Estimates for ideal, clean interfaces

Within ML-estimated r²SCAN+rVV10, the hexagonal Be(0001)/rhombohedral MgPSe3(0001) interface (remark: this method failed a lab check: work of separation) is found to have an ideal work of separation (W_sep) of 0.25 J/m^2.
the tetragonal Hf3Si2(111)/trigonal Pr2O2S(01-11) interface was studied in ML-estimated r²SCAN+rVV10 (remark: this method failed a lab check: work of separation), where its ideal work of separation (W_sep) equals 1.7 J/m^2.
Within ML-estimated r²SCAN+rVV10, P42/mnm TiO2(110) on F-43m ScNiSb(110) is found to have an ideal work of separation (W_sep) of 1.14 J/m^2.
the cubic C(111)/monoclinic Lu2Si2O7(110) interface was studied in ML-estimated r²SCAN+rVV10, where its ideal work of separation (W_sep) equals 1.73 J/m^2.
Within ML-estimated r²SCAN+rVV10, the cubic NbRuSb(100)/cubic InP(100) interface is found to have an ideal work of separation (W_sep) of 2.58 J/m^2.
I4/mmm Pt2Si(101) on I41/amd TiO2(101) was studied in ML-estimated r²SCAN+rVV10 (remark: this method failed a lab check: work of separation), where its ideal work of separation (W_sep) equals 0.66 J/m^2.
the cubic DyH2(111)/rhombohedral AlF3(0001) interface was studied in ML-estimated r²SCAN+rVV10 (remark: this method failed a lab check: work of separation), where its ideal work of separation (W_sep) equals 1.12 J/m^2.
Pnma Ru4Si3(010) on Im-3m Mo(110) was studied in ML-estimated r²SCAN+rVV10, where its ideal work of separation (W_sep) equals 5.07 J/m^2.
Within ML-estimated r²SCAN+rVV10, the tetragonal Nb4O5(201)/cubic K2PtCl6(111) interface (remark: this method failed a lab check: work of separation) is found to have an ideal work of separation (W_sep) of 1.29 J/m^2.
Within ML-estimated r²SCAN+rVV10, the trigonal Ta2C(0001)/hexagonal Co(0001) interface is found to have an ideal work of separation (W_sep) of 5.29 J/m^2.
Within ML-estimated r²SCAN+rVV10, the tetragonal Ti2N(110)/trigonal Ti2O(10-10) interface is found to have an ideal work of separation (W_sep) of 4.56 J/m^2.
the cubic Si(110)/cubic YPtSb(110) interface was studied in ML-estimated r²SCAN+rVV10, where its ideal work of separation (W_sep) equals 2.07 J/m^2.
the hexagonal NbAu2(10-11)/hexagonal Tc(0001) interface was studied in ML-estimated r²SCAN+rVV10, where its ideal work of separation (W_sep) equals 4.15 J/m^2.
the hexagonal WN(0001)/hexagonal InGaO3(0001) interface was studied in ML-estimated r²SCAN+rVV10 (remark: this method failed a lab check: work of separation), where its ideal work of separation (W_sep) equals 3.15 J/m^2.
Within ML-estimated r²SCAN+rVV10, the cubic Co2MnAl(100)/cubic KH(100) interface (remark: this method failed a lab check: work of separation) is found to have an ideal work of separation (W_sep) of 1.08 J/m^2.
the rhombohedral Sr3P2O8(01-12)/tetragonal Ca4P2O(001) interface was studied in ML-estimated r²SCAN+rVV10, where its ideal work of separation (W_sep) equals 0.89 J/m^2.
Within ML-estimated r²SCAN+rVV10, Pm-3m LuMg(100) on Cmcm DyCl3(001) (remark: this method failed a lab check: work of separation) is found to have an ideal work of separation (W_sep) of 1.48 J/m^2.
Within ML-estimated r²SCAN+rVV10, the orthorhombic Co2Si(001)/hexagonal Ru(0001) interface is found to have an ideal work of separation (W_sep) of 4.63 J/m^2.
the hexagonal Ti(10-10)/orthorhombic Ba2ZnAs2(010) interface was studied in ML-estimated r²SCAN+rVV10 (remark: this method failed a lab check: work of separation), where its ideal work of separation (W_sep) equals 1.44 J/m^2.
Within ML-estimated r²SCAN+rVV10, the cubic Al(111)/cubic Ag(110) interface is found to have an ideal work of separation (W_sep) of 1.84 J/m^2.
Within ML-estimated r²SCAN+rVV10, Nb(110) bonded to C49-structured TiSi2(111) (remark: this method has passed no lab check, and failed one on pairs that react) is found to have a separation work of 3.67 J/m^2.
the orthorhombic CoB(210)/cubic YZn(100) interface was studied in ML-estimated r²SCAN+rVV10, where its ideal work of separation (W_sep) equals 3.69 J/m^2.
the cubic NdCd(111)/cubic TiIr3(111) interface was studied in ML-estimated r²SCAN+rVV10, where its ideal work of separation (W_sep) equals 3.69 J/m^2.
Within ML-estimated r²SCAN+rVV10, the hexagonal WC(10-10)/tetragonal KrF2(112) interface (remark: this method failed a lab check: work of separation) is found to have an ideal work of separation (W_sep) of 2.06 J/m^2.